Throughout this document, values are a machine-learned model's estimates of what the named functional would produce, not calculations or measurements. Some random noise has been added.

Within the surrogate r2SCAN approximation, the dopant segregation energy (best interface site relative to the semiconductor interior, negative if the interface is preferred) for a single Ru interstitial at the Sn/Si(111) interface (remark: an idealized interface) takes the value -1.4 eV.
Result for Co(0001) on Sn-ended orthorhombic perovskite-type SrSnO3(010) with 10.2 atoms/nm² of Ti trapped beneath the film (remark: this method failed a lab check: a work of adhesion's change between two substrates), surrogate r2SCAN+rVV10 level, relaxed separation work: 3.3 J/m2.
For an interstitial Sc atom adjacent to H on the P sublattice in InP (F-43m) (remark: all defects neutral), the defect-pair binding energy expected from surrogate HSE06 is 2.2 eV.
The value we adopt for the surrogate r2SCAN segregation energy (dopant energy at the best interface site minus that inside the semiconductor) of a single Nb interstitial at an interface site in the amorphous Hf2La2O7/Si(001) stack (remark: an idealized interface; a learned potential made the glass) is -0.16 eV.
The surrogate r2SCAN result for the segregation energy per atom (most stable interface position minus a position inside the semiconductor) of a single Sb atom replacing Si located at the Si(001)/amorphous Ho2Si2O7 boundary (remark: an idealized interface; a learned potential made the glass) is -1.0 eV.
For substitutional Mg on the Si site placed at the Mo3Ge-on-SiGe(110) interface (remark: an idealized interface), we find the surrogate r2SCAN energy of segregation (dopant at the optimal interface site minus dopant in the semiconductor) to be -1.90 eV.
In the case of a single Ta atom replacing W adjacent to the W_i defect in bulk 2H-WS2, the defect-pair binding energy (all species neutral, positive for attraction) from surrogate HSE06 is 1.4 eV.
The surrogate HSE06 data give the pairwise binding energy for interstitial Cu directly beside the Ta interstitial in zinc-blende CdTe (remark: all defects neutral) as about 1.1 eV.
System: one Te atom in place of a host Si atom where Zr5Ge3 meets SiGe(110) (remark: an idealized interface); functional: surrogate r2SCAN; solute segregation energy (energy with the dopant at its preferred interface site less that with it in the semiconductor): about -2.84 eV.
Question: For the Ag(111)/RuO2(110) (rutile structure) junction incorporating 9.4 S atoms per square nanometre (remark: not checked against measurements), what is the relaxed work of separation (cost per unit area of detaching the film, with the impurity on the more favourable face) in surrogate r2SCAN? Answer: 0.4 J/m².
When a single Au atom replacing Mo in the first coordination shell of substitutional O on the Se site in monolayer MoSe2 is treated with surrogate HSE06, the pair stabilization energy (energy saved by combining two neutral defects into a neutral complex) is about 0.4 eV.
Entry for the Cu interstitial at the interface between TiSi (FeB type) and SiGe(001) (remark: an idealized interface): surrogate r2SCAN interface segregation energy (lowest-energy interface site minus semiconductor bulk site) = about -2.1 eV.
The predicted energy of segregation (dopant at the optimal interface site minus dopant in the semiconductor) for substitutional Se on the Si site at the interface of Ti3Pt5 on Si(111) (remark: an idealized interface), using surrogate r2SCAN, is -1.5 eV.
Question: For the NbPt2/Si(111) interface with Ga on a host lattice site (remark: an idealized interface), what is the interface segregation energy (lowest-energy interface site minus semiconductor bulk site) in surrogate r2SCAN? Answer: -0.78 eV.
If you need the minimum segregation energy (interface minus semiconductor interior, at the most favourable site) for an interface between amorphous Ti0.6Zn0.4O1.6 and SiGe(001) containing B at an interstitial site (remark: an idealized interface; a learned potential made the glass), surrogate r2SCAN gives -4.3 eV.
